README: all listed values are machine-learned estimates of what the stated method would give and should not be cited as calculations or measurements. Some random noise has been added.

Note that the estimated HSE06 incremental interstitial binding energy for the defect in diamond-cubic Ge made by adding an interstitial Zn atom to a vacancy whose nearest neighbours include two B (remark: all defects neutral) is 4.57 eV.
Checked the estimated HSE06 Eb (positive if bound) for neutral defects for a Pt_i-Se_As pair in cubic GaAs and got 0.4 eV.
Based on estimated HSE06, the association energy (neutral defects, > 0 is attractive) for Be on Si's site next to H on Ge's site in zinc-blende SiGe (F-43m, an ordered alloy) is estimated at about 1.6 eV.
With the estimated HSE06 functional, the binding energy (positive if they attract) (between neutral defects) for Mn_i–O_i in Si works out to 0.5 eV.
With the estimated r²SCAN functional, the interface segregation energy (referenced to the dopant inside the semiconductor, negative if the best interface site attracts it) for the Se_Si substitutional defect at the plane of contact between CaAl2 (relaxed from COD 1010450) and Si(111) (remark: an idealized interface) works out to -1.8 eV.
For Si-site N neighboring interstitial Zn in zincblende Si$_{0.5}$Ge$_{0.5}$ (F-43m, ordered alloy phase), the estimated HSE06 binding energy (positive if they attract) (between neutral defects) is 2.4 eV.
The table lists the estimated HSE06 pairing energy (neutral defects, positive if bound) for a substitutional C impurity neighboring interstitial Co in diamond cubic Si (Fd3̄m) as about 0.5 eV.
The estimated r²SCAN data give the best-site segregation energy (interface minus semiconductor interior) for substitutional Al at the buried interface of Hf2Si (CuAl2 type)-covered Ge(001) (remark: an idealized interface) as -0.6 eV.
For a system consisting of a film of Ga(010) on 4H-type SiC(11-20) with Mn at an areal density of 1.9 nm^-2 at the interface (remark: not checked against measurements), the estimated r²SCAN film-substrate work of separation (including relaxation, with the impurity remaining on the surface where it is more stable) is 1.84 J m-2.
Q: What is the estimated HSE06 binding energy (positive if they attract) (between neutral defects) for a complex of substitutional F and substitutional La (F_{Ge}–La_{Ge}) in α-Ge? A: 3.5 eV.
The estimated HSE06 value of the total binding energy (fully separated minus clustered, neutral charge states throughout) for the Mg2AsV cluster in elemental silicon is about 6.2 eV.
In this work, the interfacial work of separation (both surfaces relaxed, impurity retained by the one that binds it more strongly) for the Ga(010)-on-rutile-type TiO2(110) interface carrying an amount of C equivalent to 0.44 ML (remark: this method failed a lab check: a work of adhesion's change between two substrates) at the estimated r2SCAN+rVV10 level is 0.75 J m-2.
Estimated segregation energy for B substituting for Si in the interfacial region of a-Nb0.9Ti0.1O2.45/SiGe(001) (remark: an idealized interface; a learned potential made the glass) (estimated r²SCAN): about -0.3 eV.
For the relaxed separation work of Pd(001) on NbN(001) with 3.1e14 H atoms per square centimetre where the two meet (remark: not checked against measurements), estimated r²SCAN yields about 1.8 J m-2.
Note that the estimated r2SCAN+rVV10 work of separation for Cr(110) bonded to rock salt-type TaN(001) with an amount of F equivalent to 2/3 ML in between (remark: this method has passed no lab check, and failed one on pairs that react) is 1.33 J m-2.
Using estimated r²SCAN, we find that the work of separation for an overlayer of Cu(111) on MgF2(110) with Cl at 11.8 atoms per nm² at the buried interface (remark: not checked against measurements) is 0.2 J m-2.
For a system consisting of Se on Si's site next to interstitial Au in diamond cubic Si (Fd-3m), the estimated HSE06 binding energy (positive if they attract) (between neutral defects) is 1.1 eV.
System: the Al_Ge–Al_Ge pair in zinc blende Si0.5Ge0.5 (ordered alloy phase); functional: estimated HSE06; binding energy Eb (neutral pair from neutral constituents, energy cost of separating the pair): 0.5 eV.
